Surrogate-model predictions

the NaScO2 (10-14)/MgO (100) interface was studied in estimated r2SCAN+rVV10, where its work of separation equals 0.67 J/m².
Within estimated r2SCAN+rVV10, the NiB (010)/LaAsTe (001) interface (remark: this method failed a lab check: work of separation) is found to have a work of separation of 1.33 J/m².
P6322 BaAl2O4(0001) on P-3m1 Nd2O3(0001) was studied in estimated r2SCAN+rVV10, where its work of separation equals 1.72 J/m².
the SiO2 (001) (P4_12_12)/hexagonal CdS (11-20) interface was studied in estimated r2SCAN+rVV10, where its work of separation equals 1.53 J/m².
P-3m1 NiTe2(0001) on I4/mmm Y2BiO2(101) was studied in estimated r2SCAN+rVV10, where its work of separation equals 0.91 J/m².
the Ir3Si (101)/TaIr3 (100) interface was studied in estimated r2SCAN+rVV10, where its work of separation equals 5.99 J/m².
Within estimated r2SCAN+rVV10, Fm-3m La(100) on Pm-3m TlCl(100) (remark: this method failed a lab check: work of separation) is found to have a work of separation of 0.54 J/m².
the Cr5B3 (001)/ZrB12 (100) interface was studied in estimated r2SCAN+rVV10, where its work of separation equals 6.53 J/m².
Within estimated r2SCAN+rVV10, the SrMg2As2 (10-11)/AgCuS (100) interface is found to have a work of separation of 0.71 J/m².
the SrNbO3 (101)/Rb2HgO2 (001) interface was studied in estimated r2SCAN+rVV10 (remark: this method failed a lab check: work of separation), where its work of separation equals 3.17 J/m².
Within estimated r2SCAN+rVV10, the LaPb3 (100)/BaPd (010) interface is found to have a work of separation of 1.1 J/m².
the Re (0001)/La4Ti3O12 (0001) interface was studied in estimated r2SCAN+rVV10 (remark: this method failed a lab check: work of separation), where its work of separation equals 1.61 J/m².
the YSi (010)/ScAl3 (110) interface was studied in estimated r2SCAN+rVV10, where its work of separation equals 2.3 J/m².
Within estimated r2SCAN+rVV10, Cmcm CaTi2O4(001) on I41md NbP(101) is found to have a work of separation of 2.16 J/m².
Within estimated r2SCAN+rVV10, the Ti5Se4 (110)/RbNdSe2 (10-11) interface (remark: this method failed a lab check: work of separation) is found to have a work of separation of 0.46 J/m².
Within estimated r2SCAN+rVV10, the CuSe2 (010)/hexagonal Co (0001) interface is found to have a work of separation of 2.32 J/m².